Estimates, from a fitted model

For each compound: ML-estimated lattice parameter a [Å]; ML-estimated bulk modulus K [GPa]; ML-estimated enthalpy of formation ΔH_f [eV atom⁻¹]; ML-estimated shear modulus [gigapascals]; ML-estimated characteristic Debye temperature [K]
MgRhF6 [P42/m, #84]: 5.10 22 -2.5 24.5 330
CsTaSe2 [P63/mmc, #194]: 3.83 59 -1.1 33.6 210
Nb0.98Ti0.9506Zr0.0294Hf0.04C2 [Fm-3m, #225]: 4.31 270 -0.9 207 810
Mn2.15Ir5B1.98Si0.02 [P4/mbm, #127]: 9.5 260 -0.34 107 290
GeIn2Se [I-42d]: 6.25 51 -0.29 20.5 210
Mn0.493Fe2.443Ni0.03O4 [Fd-3m]: 8.3 170 -1.7 58 520
MnC0.85Ge0.15 [P213]: 5.12 190 -0.08 105 610
Ba3KOs2O9 [P63/mmc, #194]: 6.30 90 -2.2 34.7 290
DyTiCu4 [F-43m, #216]: 6.7 110 -0.20 45.2 300
Tb2In9NiSi2 [P4/nmm, #129]: 4.96 67 -0.37 29.8 220
Gd5In3 [P4/ncc]: 8.7 51 -0.55 26.6 190
Na3SmSb2 [P-3m1, #164]: 5.15 32 -0.76 21.7 240
Cs3In2Br9 [R-3c]: 10.6 12 -1.6 6.2 120
Pr0.55Gd0.45PO4 [I41/amd, #141]: 7.2 130 -3.4 56 470
C2Cr0.28Ti0.72Ga [Pm-3m, #221]: 3.34 190 -0.27 118 630
LaCs2 [Fd-3m]: 9.3 4.3 0.07 1.94 61
As5In3Sr3 [R-3c]: 9.8 49 -0.8 27.3 230
Ce3CdInS7 [P63, #173]: 10.5 61 -1.8 26.4 250
Ir2GeAl [Fm-3m, #225]: 6.4 250 -0.60 77 280
K2Sr2Ge2O7 [P-3]: 7.6 58 -2.5 27.8 340
Cs2MgO2F [Fm-3m]: 5.99 39 -2.3 17.2 230
BaB2H8 [P42/m]: 6.7 22 -0.38 11.1 300
Cs0.9Zn0.8V1.2F6 [Fd-3m, #227]: 9.9 51 -3.1 24.5 300
Rb3Nb8O21 [P63/mcm, #193]: 8.8 80 -2.8 44.9 370
Mg1.98Li0.02Ge0.52Sn0.48 [Fm-3m]: 6.7 48 -0.32 38.9 410
Ba3YW2O9 [P63/mmc, #194]: 6.4 130 -3.0 60 370
Tb26Ru7.2Ir0.8In9 [P4/mbm, #127]: 13.0 69 -0.53 30.8 210
Na2ZnNiC6O6 [Fm-3m]: 8.4 60 -1.0 26.1 410
Nb0.95Ta0.05Se2 [P63/mmc]: 3.42 47 -1.0 26.4 220
KTlC4O4 [I41/a]: 9.3 28 -0.9 11.8 230
Sr2MnGaO5.74F0.26 [P4/mmm, #123]: 4.42 140 -2.6 69 470
Ba2Cl2CrRbTe3 [R32, #155]: 8.5 26 -1.7 13.3 160